Surrogate-model predictions

When the lanthanum–rhenium complex (La_Hf–Re_Hf) in monoclinic HfO2 [#14] is calculated with ML-hybrid DFT (HSE06), the complex binding energy for neutral pair from neutral constituents (positive if bound) is 3.4 eV.
When the zirconium–carbon complex (Zr_Ga–C_i) in hexagonal GaN is calculated with ML-estimated hybrid DFT (HSE06), the complex binding energy for neutral pair from neutral constituents (positive if bound) is 1.5 eV.
We ran ML-predicted hybrid DFT (HSE06) on P on Zr's site next to interstitial Cl in ZrSiO4 [I41/amd] and found that its complex binding energy for P_Zr^- + Cl_i^- → (P_Zr–Cl_i)^2- (positive if bound) is 1.33 eV.
We ran ML-hybrid DFT (HSE06) on the lanthanum–zirconium complex (La_Al–Zr_Al) in 2H-AlN and found that its complex binding energy for La_Al^+ + Zr_Al^+ → (La_Al–Zr_Al)^2+ (positive if bound) is -0.22 eV.
We ran ML-hybrid DFT (HSE06) on the arsenic–oxygen complex (As_Si–O_Ge) in zincblende Si0.5Ge0.5 (ordered alloy) and found that its complex binding energy for As_Si^+ + O_Ge^2- → (As_Si–O_Ge)^- (positive if bound) is 1.66 eV.
When the tin–zinc complex (Sn_Si–Zn_Si) in β-Si3N4 is calculated with ML-estimated hybrid DFT (HSE06), the complex binding energy for Sn_Si^0 + Zn_Si^2- → (Sn_Si–Zn_Si)^2- (positive if bound) is -0.04 eV.
When the barium–rhenium complex (Ba_Zr–Re_Zr) in monoclinic ZrO2 is calculated with surrogate hybrid DFT (HSE06), the complex binding energy for Ba_Zr^0 + Re_Zr^3+ → (Ba_Zr–Re_Zr)^3+ (positive if bound) is 0.14 eV.
When the aluminum–potassium complex (Al_C–K_i) in C [#227] is calculated with ML-predicted hybrid DFT (HSE06), the complex binding energy for Al_C^- + K_i^+ → (Al_C–K_i)^0 (positive if bound) is 1.25 eV.